These calculated values have been blurred a little, so none is exact

Mn migration by the interstitial mechanism in HfO2 [Pca21] (polar orthorhombic, charge +3, unpaired electrons: 4) was studied in approximate DFT (r2SCAN) (remark: r2SCAN's barrier changed by +0.44 eV from the smaller supercell to the larger, so it may not be converged in the cell's size), where its migration barrier (along [0 0 1]) equals 2.68 eV. Sn on Si's site next to interstitial Li in alpha-quartz SiO2 [P3221] was studied in approximate hybrid DFT (HSE06) (remark: the host may rearrange around Sn_Si–Li_i(-1); the host may rearrange around Li_i(-1)), where its binding energy (positive if they attract) (Fermi level at the conduction band's bottom) equals 2.26 eV. The (Be(Ga) + Zn(Ga)) complex in GaN was studied in approximate hybrid DFT (HSE06) (remark: the host may rearrange around Be_Ga–Zn_Ga(+1)), where its transition level above valence band (+1/-1) equals 0.66 eV. The (Ga(Si) + Sc(Si)) complex in 4H-SiC was studied in approximate hybrid DFT (HSE06), where its binding energy (positive if they attract) (between neutral defects) equals 0.48 eV. Within approximate hybrid DFT (HSE06), interstitial platinum (Ptᵢ) diffusion in ordered ferroelectric Hf₀.₅Zr₀.₅O₂ [Pc] (neutral charge state) is found to have a migration barrier (along [1 0 0]) of 0.89 eV.